## Au14TiSn intermetallic [No. 123]
ML-r²SCAN results
plasma frequency ωp: 4.68 eV